Machine-learning estimates, not calculations

diamond cubic Si [Fd-3m], Cu_i defect with C at an interstitial site as its nearest neighbour
functional: ML-predicted HSE06
remark: shallow levels aren't counted
0/-1 charge-state transition energy above the VBM: 0.8 eV

monoclinic HfO2, nearest-neighbor pair of Sr at a Hf site and Li at a Hf site
functional: surrogate HSE06
binding energy, neutral complex from neutral partners: 1.71 eV

wurtzite AlN, Y occupying one Al site in the first coordination shell of one Fe atom in place of a host Al atom
functional: ML-estimated HSE06
binding energy (positive if they attract) (Fe_Al(-1) + Y_Al(0) → Fe_Al–Y_Al(-1)): 0.17 eV

4H-SiC [P63mc], one Ni atom in place of a host C atom and one I atom in place of a host Si atom side by side
functional: surrogate HSE06
remark: shallow levels aren't counted
ε(+2/+1) referenced to the valence band edge: 1.14 eV

monoclinic ZrO2 [P21/c], In on Zr's site next to K on Zr's site
functional: ML-predicted HSE06
remark: shallow levels aren't counted
ε(-2/-4) above the valence band maximum: 2.22 eV

Al2O3 [R-3c], Zr migration by the interstitial mechanism, corundum, charge 0
functional: estimated r2SCAN
diffusion barrier: 2.38 eV

β-Ga2O3, Si occupying one O site with a single Fe atom replacing Ga as its nearest neighbour
functional: surrogate HSE06
binding energy (positive if they attract) (Fe_Ga(-1) + Si_O(-1) → Fe_Ga–Si_O(-2)): 0.28 eV

wurtzite GaN, P occupying one N site adjacent to Sn substituting for Ga
functional: ML-HSE06
pair binding energy (P_N(0) + Sn_Ga(+1) → P_N–Sn_Ga(+1)): -0.06 eV

bulk hexagonal BN, Nb on the B sublattice and an interstitial F atom side by side
functional: estimated HSE06
binding energy (positive if they attract) (Nb_B(+2) + F_i(-1) → Nb_B–F_i(+1)): 3.44 eV